Estimates, from a fitted model

For each compound: ML-estimated static permittivity; ML-estimated Debye temperature θ_D [K]
Gd<sub>2</sub>CuS<sub>4</sub> [I4/mmm] | 17.3, 270
LaTaSiO<sub>6</sub> | 27.8, 440
Sr4HoB3O10 | 10.5, 408
BaGe<sub>2</sub>B<sub>2</sub>O<sub>8</sub> | 7.8, 455
CSN | 4.38, 208
NdMg<sub>4</sub>B<sub>3</sub>O<sub>10</sub> | 9.5, 605
CdO<sub>3</sub>Zr | 19.8, 432
ZrCrBi<sub>2</sub>Br<sub>2</sub>O<sub>13</sub> | 22.8, 260
Sr8Sb4SH2 | 17.4, 227
K<sub>2</sub>Pd<sub>3</sub>I<sub>3</sub>F<sub>5</sub> | 7.0, 155
La<sub>0.4</sub>MnPb<sub>0.6</sub>O<sub>3</sub> | 34.3, 408
Ba<sub>1.32</sub>K<sub>0.6</sub>Nd<sub>0.04</sub>Ce<sub>0.04</sub>MgGe<sub>2</sub>O<sub>7</sub> | 9.2, 383
Nd<sub>3</sub>YFe<sub>3</sub>BiO<sub>12</sub> | 33.8, 414
Cu4Ta2O9 [P-3c1] | 15.2, 375
CoMoWO<sub>6</sub> | 19.0, 437
Fe<sub>2</sub>Cu<sub>0.83</sub>Ni<sub>0.17</sub>O<sub>4</sub> | 16.9, 489
Bi<sub>0.34</sub>Y<sub>0.66</sub>VO<sub>4</sub> | 21.1, 390
Al<sub>2</sub>In<sub>3</sub>Ag<sub>3</sub>Te<sub>3</sub>S<sub>6</sub> | 9.8, 201
Ba<sub>0.86</sub>Ca<sub>0.14</sub>ZrO<sub>3</sub> | 53, 533
Ba1.9Sr0.02Nd0.04Ce0.04MgGe2O7 | 8.8, 374
ZnBSbO | 14.6, 307
LiSr<sub>2</sub>ReO<sub>6</sub> | 21.4, 365
Ba<sub>3</sub>LuTa<sub>3</sub>O<sub>12</sub> | 27.1, 355
TiCd2SnO6 | 28.1, 434
LiAsO<sub>2</sub> | 7.6, 340
Tb<sub>0.3</sub>Er<sub>1.7</sub>LuO<sub>4</sub> | 15.2, 383
LaH7C2SeO8 | 7.3, 311
SrMgGeO<sub>4</sub> | 8.3, 451
Cd<sub>2</sub>Si | 22.8, 273
Sr<sub>2</sub>Si<sub>4</sub>SnB<sub>4</sub>S<sub>18</sub> | 9.3, 302
Cs2CdTe2O6 | 9.8, 206
Ba<sub>3</sub>MgTa<sub>1.96</sub>Nb<sub>0.04</sub>O<sub>9</sub> | 25.0, 424